Estimated by a model fitted to DFT

ML-r²SCAN+rVV10 predicts that hexagonal Tm (10-10) on top of tetragonal TaRu (101) has a work of separation W$_{sep}$ of 3.5 J/m².

ML-r²SCAN+rVV10 gives cubic NbN (100) on top of hexagonal Ti$_3$Al (10-10) a work of separation W$_{sep}$ of 3.44 J/m².

ML-r²SCAN+rVV10 predicts that a Pb (111)/ThO$_2$ (110) stack (remark: this method failed a lab check: a work of adhesion's change between two substrates) has a work of separation W$_{sep}$ of 0.58 J/m².

ML-r²SCAN+rVV10 predicts that P63/mcm Hf5Al3N(10-10) on I-42d CaGeN2(001) (remark: this method failed a lab check: work of separation) has a work of separation W$_{sep}$ of 2.62 J/m².

ML-r²SCAN+rVV10 predicts that cubic FeNi$_3$ (110) on top of cubic C (110) (remark: this method failed a lab check: work of separation) has a work of separation W$_{sep}$ of 4.58 J/m².

ML-r²SCAN+rVV10 predicts that cubic ZrRu (111) on top of hexagonal Er (0001) has a work of separation W$_{sep}$ of 3.83 J/m².

ML-r²SCAN+rVV10 predicts that orthorhombic Nb$_2$C (100) on top of trigonal SrZn$_2$As$_2$ (10-11) (remark: this method failed a lab check: work of separation) has a work of separation W$_{sep}$ of 1.82 J/m².

ML-r²SCAN+rVV10 predicts that hexagonal TaGe$_2$ (10-10) on top of rhombohedral KLuS$_2$ (10-14) (remark: this method failed a lab check: work of separation) has a work of separation W$_{sep}$ of 0.95 J/m².

ML-r²SCAN+rVV10 predicts that Pb(111) on Nb2O5(110) (B-type pentoxide structure) (remark: this method failed a lab check: a work of adhesion's change between two substrates) has a work of separation W$_{sep}$ of 0.52 J/m².

ML-r²SCAN+rVV10 predicts that tetragonal In (001) on top of tetragonal HfH$_2$ (112) has a work of separation W$_{sep}$ of 1.68 J/m².

ML-r²SCAN+rVV10 predicts that orthorhombic La$_3$TaO$_7$ (001) on top of cubic KHgF$_3$ (110) has a work of separation W$_{sep}$ of 1.28 J/m².

ML-r²SCAN+rVV10 gives orthorhombic Co$_2$Si (001) on top of cubic LaPb$_3$ (100) a work of separation W$_{sep}$ of 2.31 J/m².